Estimated by a model fitted to DFT

tetragonal RuO2(110) on rhombohedral BaGeF6(11-20) was studied in surrogate r²SCAN+rVV10 (remark: this method failed a lab check: work of separation), where its separation work equals 0.95 J m⁻².
cubic BaS(100) on rhombohedral NaScO2(0001) was studied in surrogate r²SCAN+rVV10, where its separation work equals 0.57 J m⁻².
P4/nmm SrHCl(001) on P4/nmm ThOS(001) was studied in surrogate r²SCAN+rVV10, where its separation work equals 0.81 J m⁻².
Re(0001) in contact with Ti5Si3(10−10) was studied in surrogate r²SCAN+rVV10 (remark: this method has passed no lab check, and failed one on pairs that react), where its ideal work of separation (W_sep) equals 5.03 J m⁻².
Within surrogate r²SCAN+rVV10, cubic ScAs(100) on orthorhombic Ru5Si3(110) is found to have a separation work of 2.9 J m⁻².
Within surrogate r²SCAN+rVV10, Fd-3m LaNi2(110) on R-3m KPrO2(10-14) (remark: this method failed a lab check: work of separation) is found to have a separation work of 0.88 J m⁻².
cubic NiSi2(111) on rhombohedral PtCoO2(0001) was studied in surrogate r²SCAN+rVV10, where its separation work equals 5.47 J m⁻².
cubic Na(110) on cubic MgRh2O4(100) was studied in surrogate r²SCAN+rVV10 (remark: this method failed a lab check: work of separation), where its separation work equals 3.13 J m⁻².
cubic PtIn2(110) on tetragonal CdZnTe2(112) [zincblende (110)] was studied in surrogate r²SCAN+rVV10 (remark: this method failed a lab check: work of separation), where its separation work equals 0.99 J m⁻².
cubic YPt2(110) on cubic Dy2O3(110) was studied in surrogate r²SCAN+rVV10 (remark: this method failed a lab check: work of separation), where its separation work equals 1.92 J m⁻².
Within surrogate r²SCAN+rVV10, tetragonal SrGa4(101) on hexagonal Ti3Al(10-10) is found to have a separation work of 3.15 J m⁻².
Zn(0001) in contact with N-terminated Ta2N(0001) was studied in surrogate r²SCAN+rVV10 (remark: this method has passed no lab check, and failed one on pairs that react), where its ideal work of separation (W_sep) equals 1.05 J m⁻².